A fitted model's guesses for possibly hypothetical materials (not simulated directly).

Crystal & Space group & System & Method & Ionisation energy of the defect's deepest level with respect to the closer band edge [eV] \\
\hline
Ag2 Cd1 S2 Se2 Sn1 & C2 & P at the S position & ML-r2SCAN+rVV10, against HSE06's band edges & 0.367 \\
ordered CuIn$_{0.5}$Al$_{0.5}$Se$_{2}$ & I-4 & Al-on-Se antisite defect & ML-r2SCAN, against HSE06's band edges & 0.59 \\
Ac3 La1 N9 Pa3 & P2$_{1}$/m & Na at the Pa position & ML-r2SCAN, against HSE06's band edges & 0.66 \\
B7 Be3 Sb7 Te3 & P-3 & H interstitial & ML-r2SCAN+rVV10, against HSE06's band edges & 0.275 \\
GaS & P63/mmc & interstitial Mn & ML-r2SCAN+rVV10, against HSE06's band edges & 0.78 \\
O1 Sr1 & Pbcm & Rb at the Sr position & ML-r2SCAN+rVV10, against HSE06's band edges & 0.94 \\
ordered Ge$_{0.125}$Si$_{0.875}$O$_{2}$ & P3$_{1}$21 & Cu interstitial & ML-r2SCAN, against HSE06's band edges & 2.06 \\
AlGa3P4 & P-43m & Cr on Ga's site & ML-r2SCAN, against HSE06's band edges & 0.93 \\
ordered Mg$_{0.25}$Zn$_{0.75}$Se & P-43m & P at the Se position & ML-r2SCAN, against HSE06's band edges & 0.79 \\
As1 Sb1 Te3 & P2$_{1}$/m & Pd at the Sb position & ML-r2SCAN+rVV10, against HSE06's band edges & 0.203 \\
Al1 O1 & Imm2 & vacancy on the O sublattice & ML-r2SCAN, against HSE06's band edges & 1.23 \\
As1 S2 & P2$_{1}$ & Sn at the As position & ML-r2SCAN+rVV10, against HSE06's band edges & 0.79 \\
Sc2 Se4 Sn1 & Pnma & H interstitial & ML-r2SCAN+rVV10, against HSE06's band edges & 0.442 \\
As1 P1 Se2 W1 & P3m1 & H interstitial & ML-r2SCAN+rVV10, against HSE06's band edges & 0.379 \\
N3 Ta1 Zn2 & Cmc2$_{1}$ & Br interstitial & ML-r2SCAN, against HSE06's band edges & 1.33 \\
Mg2 O4 Zr1 & I-42d & H interstitial & ML-r2SCAN, against HSE06's band edges & 1.72 \\